| Compound | Symmetry | Functional | Widest gap in the phonon density of states [cm^-1] |
|---|---|---|---|
| Au₂MgSnTeS₃ | Cm | ML-r2SCAN | 30 |